1. CoKGe amorphous alloy (atomic ratio Co:K:Ge = 83:13:4): ML-r2SCAN (remark: a learned potential made the glass) formation energy 0.20 eV/atom
2. amorphous Al47Zr32Hf21 oxide: ML-r²SCAN+rVV10 (remark: a learned potential made the glass) formation energy -3.48 eV/atom